Estimated by a model fitted to DFT

Task: estimate the estimated HSE06 result for silicon at a gallium site paired with a Ni_i interstitial in wurtzite GaN (remark: shallow levels aren't counted).
Answer: +2/+1 level, VBM-referenced 1.23 eV

Task: estimate the ML-estimated HSE06 result for the first-neighbour pair formed by the Si_Zn substitutional defect and C occupying one Zn site in sphalerite (ZnS).
Answer: fixed-charge binding energy for C_Zn(0) + Si_Zn(+2) → C_Zn–Si_Zn(+2) 0.7 eV

Q: What does estimated HSE06 give for the Fe_i-O_i pair in diamond cubic Si?
A: The fixed-charge binding energy (q = +1) is 0.44 eV.

Q: What does surrogate HSE06 give for Sn on Si's site next to interstitial H in β-Si3N4 (remark: shallow levels aren't counted)?
A: The transition level above valence band (+1/-1) is 2.87 eV.